ML-r2SCAN gives Sr5Mg3GaSn14Ir2 (Amm2) a formation energy of -0.4 eV/atom.

an ML model of a dielectric-dependent hybrid + spin-orbit coupling predicts that LaAl0.25Y0.75O3/BaZr0.5Sn0.5O3 on PrScO3(001) (remark: this method failed a lab check) has a hole barrier from the first layer into the second of 0.6 eV.

ML-r2SCAN+U predicts that SrZn2CrRhO6 (P4122) has a formation energy of -2.0 eV/atom.

ML-r2SCAN on a learned potential's paths predicts that Ba hopping between interstitial positions in BaO (Fm-3m) (ion charge: 2, path: the easiest) has a migration barrier of 0.2 eV.